Properties predicted by machine learning for possibly hypothetical materials:

Within ML-r²SCAN+rVV10 with HSE06 band edges, the orthorhombic calcium titanate (100)/cubic strontium chloride (111) interface, coincidence cell 3 is found to have a ΔEv (CaTiO3 relative to SrCl2) of -0.02 eV.
amorphous Hf80Ta20 oxynitride with 34% N was studied in ML-r²SCAN+rVV10 (remark: a learned potential made the glass), where its formation energy equals -2.89 eV per atom.
Within ML-r²SCAN on a learned potential's paths, O migration by the vacancy mechanism in BiScO3 (Pna21) (charge: -2, path: the easiest) is found to have a diffusion energy barrier of 0.50 eV.
the tetragonal scandium phosphate (100)/tetragonal Ca2ZnN2(001) interface was studied in ML-r²SCAN+rVV10 with HSE06 band edges, where its ΔEv (ScPO4 relative to Ca2ZnN2) equals -5.06 eV.